{"compound": "amorphous Si70Ca30 oxynitride with 39% N", "method": "ML-r2SCAN with HSE06's shift", "remark": "a learned potential made the glass; this method failed a lab check", "estimated optical gap E_opt from Tauc extrapolation [eV]": 5.3}
{"compound": "melt-quenched amorphous In2O3–WO3–ZnO (66.7 mol% In2O3, 20 mol% WO3, 13.3 mol% ZnO)", "method": "ML-r2SCAN with HSE06's shift", "remark": "a learned potential made the glass; this method failed a lab check", "estimated optical gap E_opt from Tauc extrapolation [eV]": 2.8}
{"compound": "amorphous Sb35As36Te29", "method": "ML-r2SCAN with HSE06's shift", "remark": "a learned potential made the glass; this method failed a lab check", "estimated optical gap E_opt from Tauc extrapolation [eV]": 0.4}
{"compound": "melt-quenched amorphous Ge20Se67S13 (at.%)", "method": "ML-r2SCAN with HSE06's shift", "remark": "a learned potential made the glass; this method failed a lab check", "estimated optical gap E_opt from Tauc extrapolation [eV]": 1.8}
{"compound": "amorphous B56Al16Ca14Si14 oxide", "method": "ML-r2SCAN with HSE06's shift", "remark": "a learned potential made the glass; this method failed a lab check", "estimated optical gap E_opt from Tauc extrapolation [eV]": 7.2}
{"compound": "amorphous P70Mg30 oxynitride with 56% N", "method": "ML-r2SCAN with HSE06's shift", "remark": "a learned potential made the glass; this method failed a lab check", "estimated optical gap E_opt from Tauc extrapolation [eV]": 5.3}
{"compound": "amorphous Al51Zr35Nb14 oxide", "method": "ML-r2SCAN with HSE06's shift", "remark": "a learned potential made the glass; this method failed a lab check", "estimated optical gap E_opt from Tauc extrapolation [eV]": 4.5}
{"compound": "melt-quenched amorphous (TeO2)0.557(ZrO2)0.237(TiO2)0.175(Al2O3)0.031", "method": "ML-r2SCAN with HSE06's shift", "remark": "a learned potential made the glass; this method failed a lab check", "estimated optical gap E_opt from Tauc extrapolation [eV]": 3.7}
{"compound": "melt-quenched amorphous Hf78S22 (at.%)", "method": "ML-r2SCAN with HSE06's shift", "remark": "a learned potential made the glass; this method failed a lab check", "estimated optical gap E_opt from Tauc extrapolation [eV]": 2.9}
{"compound": "melt-quenched amorphous Ge6Te60S34 (at.%)", "method": "ML-r2SCAN with HSE06's shift", "remark": "a learned potential made the glass; this method failed a lab check", "estimated optical gap E_opt from Tauc extrapolation [eV]": 0.7}
{"compound": "melt-quenched amorphous (ZnO)0.73(HfO2)0.27", "method": "ML-r2SCAN with HSE06's shift", "remark": "a learned potential made the glass; this method failed a lab check", "estimated optical gap E_opt from Tauc extrapolation [eV]": 3.3}
{"compound": "melt-quenched amorphous (SiO2)0.511(BaO)0.234(ZrO2)0.191(Al2O3)0.064", "method": "ML-r2SCAN with HSE06's shift", "remark": "a learned potential made the glass; this method failed a lab check", "estimated optical gap E_opt from Tauc extrapolation [eV]": 5.8}